Pnma HfSi (001)/Ibam SiS2 (010)
functional: ML-r2SCAN+rVV10
remark: this method failed a lab check
separation work: 0.58 J m⁻²

amorphous Al2O3/largely disordered Zr3Pd interface
functional: ML-r²SCAN
remark: a learned potential made the glass; this method failed a lab check
effective workfunction Φ_eff: 3.65 eV

amorphous Nb54Ti23Ta14Ba9 oxide
functional: ML-r2SCAN+rVV10
remark: a learned potential made the glass
formation energy per atom: -3.03 eV atom⁻¹

CuCrTe2 [R3m, rhombohedral], (11-20)-oriented surface
functional: ML-r²SCAN
surface energy σ: 0.51 J m⁻²

GeAs3S6 [R3, rhombohedral]
functional: ML-r²SCAN
Drude plasma frequency: 1.49 eV

Pm-3m SrTl(110) on 6H SiC(0001)B
functional: ML-r2SCAN+rVV10
remark: this method failed a lab check
separation work: 2.39 J m⁻²

La6YSc4IrRh7 [P2/m]
functional: ML-r²SCAN
predicted band gap: 0.00 eV

P-3m1 Sb2Te(0001) on P63/mmc GaS(0001)
functional: ML-r2SCAN+rVV10 with HSE06 band edges
remark: this method failed a lab check
n-type Schottky barrier height: 0.56 eV

Pca21 Bi2MoO6 (110)/P63/mmc InSe (0001) junction
functional: ML-r2SCAN+rVV10 with HSE06 band edges
valence band offset of the film with respect to the substrate: -1.16 eV

ZrNi2Ga on a GaAs (110) substrate
functional: ML-r²SCAN
interfacial energy σ: 0.52 J m⁻²

BaCaZr2O6 [Pmc21]
functional: ML-r2SCAN, quasi-harmonic to first order
average linear CTE at 300 K (r2SCAN): 8.7 ×10⁻⁶ K⁻¹

BPtSn2 [P4mm]
functional: ML-r²SCAN
Drude plasma frequency: 5.57 eV

Fd-3m TiW (110) [bcc (110)]/C2/m HgCdO2 (100) stack
functional: ML-r2SCAN+rVV10 with HSE06 band edges
remark: this method failed a lab check
n-type Schottky barrier height: -0.05 eV

Bi4Nb2O11 [Pmm2, orthorhombic]
functional: ML-r²SCAN
formation energy: -1.99 eV atom⁻¹

Ti4V2C3As3 [C2/c, monoclinic], (001)-oriented surface
functional: ML-RPBE
DFT-RPBE CO adsorption energy: -1.40 eV

amorphous Sb16Si6Te56S22
functional: an ML model of a learned potential
density (d): 5.02 g cm⁻³